An As self-interstitial in SrCa<sub>2</sub>AlAs<sub>3</sub> (space group Cm) was studied in ML-r2SCAN+rVV10 with HSE06 band edges (remark: further charges may be stable), where its transition level below conduction band (0/-1) equals 0.80 eV. Substitutional Y on the Al site in AlBiO<sub>3</sub> (space group Pnma) was studied in ML-r2SCAN with HSE06 band edges (remark: further charges may be stable), where its transition level below conduction band (0/-1) equals 0.01 eV. Within ML-HSE06, F vacancy in YIrF6 (space group R-3) (remark: further charges may be stable) is found to have a transition level below conduction band (0/-1) of 2.28 eV. Substitutional Ga on the Y site in NaY(SeO<sub>4</sub>)<sub>2</sub> (space group I-4) was studied in ML-r2SCAN with HSE06 band edges (remark: further charges may be stable), where its transition level below conduction band (0/-1) equals 1.30 eV. Substitutional Cl on the O site in Y<sub>3</sub>ScO<sub>6</sub> (space group Cmc2<sub>1</sub>) was studied in ML-HSE06 (remark: further charges may be stable), where its transition level below conduction band (0/-1) equals 0.42 eV. A F self-interstitial in SrTi<sub>2</sub>F<sub>10</sub> (space group C2/c) was studied in ML-HSE06 (remark: further charges may be stable), where its transition level below conduction band (0/-1) equals 3.85 eV. Antisite phosphorus on the gallium sublattice in monoclinic AlGa₂InP₄Si (space group Cc, No. 9) was studied in ML-r2SCAN with HSE06 band edges (remark: further charges may be stable), where its transition level below conduction band (0/-1) equals 0.21 eV. Li_Zn in orthorhombic Li₂ZnGeS₄ (space group Pmn2₁) was studied in ML-r2SCAN with HSE06 band edges (remark: further charges may be stable), where its transition level below conduction band (0/-1) equals 2.96 eV. Within ML-r2SCAN with HSE06 band edges, Cl on O's site in Ta9VO25 (space group I-4) (remark: further charges may be stable) is found to have a transition level below conduction band (0/-1) of 0.20 eV. Within ML-DD-RSH-CAM, substitutional Al on the Si site in BaCa<sub>2</sub>ZnSi<sub>2</sub>O<sub>8</sub> (space group P-3) (remark: further charges may be stable) is found to have a transition level below conduction band (0/-1) of 5.66 eV. N on O's site in Pb5Hf4ZrO15 (space group R-3) was studied in ML-DD-RSH-CAM (remark: further charges may be stable), where its transition level below conduction band (0/-1) equals 3.11 eV. Substitutional Mg on the La site in CaLaAsSe (space group R3m) was studied in ML-r2SCAN+rVV10 with HSE06 band edges (remark: further charges may be stable), where its transition level below conduction band (0/-1) equals 1.21 eV. Substitutional N on the O site in Sc<sub>2</sub>Si<sub>2</sub>O<sub>7</sub> (space group C2/m) was studied in ML-r2SCAN with HSE06 band edges (remark: further charges may be stable), where its transition level below conduction band (0/-1) equals 3.52 eV. Substitutional Mg on the Ga site in GaAs (space group P6<sub>3</sub>mc) was studied in ML-HSE06 (remark: further charges may be stable), where its transition level below conduction band (0/-1) equals 1.33 eV. Substitutional Pb on the Bi site in BiScSe<sub>3</sub> (space group R3m) was studied in ML-r2SCAN+rVV10 with HSE06 band edges (remark: further charges may be stable), where its transition level below conduction band (0/-1) equals 1.48 eV. Substitutional N on the O site in Y<sub>2</sub>SiO<sub>5</sub> (space group P2<sub>1</sub>/c) was studied in ML-HSE06 (remark: further charges may be stable), where its transition level below conduction band (0/-1) equals 4.40 eV. Within ML-r2SCAN with HSE06 band edges, Ge on P's site in CoP3 (space group Im-3) (remark: further charges may be stable) is found to have a transition level below conduction band (0/-1) of 0.36 eV. Substitutional N on the O site in SiO<sub>2</sub> (space group C222<sub>1</sub>) was studied in ML-HSE06 (remark: further charges may be stable), where its transition level below conduction band (0/-1) equals 3.80 eV. Mn on Ga's site in Ga8As7P (space group F-43m) was studied in ML-r2SCAN with HSE06 band edges (remark: further charges may be stable), where its transition level below conduction band (0/-1) equals 1.28 eV. Within ML-r2SCAN with HSE06 band edges, a P self-interstitial in ordered In<sub>0.5</sub>Al<sub>0.5</sub>P (space group R3m) (remark: further charges may be stable) is found to have a transition level below conduction band (0/-1) of 1.08 eV. N on Cu's site in CuSiN2 (space group Pna21) was studied in ML-DD-RSH-CAM (remark: further charges may be stable), where its transition level below conduction band (0/-1) equals 1.17 eV. Within ML-HSE06, antisite Y on the Cu sublattice in YCuSe<sub>2</sub> (space group Pnma) (remark: further charges may be stable) is found to have a transition level below conduction band (0/-1) of 0.03 eV. Substitutional O on the F site in NaPF<sub>6</sub> (space group R-3) was studied in ML-HSE06 (remark: further charges may be stable), where its transition level below conduction band (0/-1) equals 4.61 eV. A vacancy on the O sublattice in MoO<sub>2</sub> (space group R3m) was studied in ML-DD-RSH-CAM (remark: further charges may be stable), where its transition level below conduction band (0/-1) equals 0.62 eV.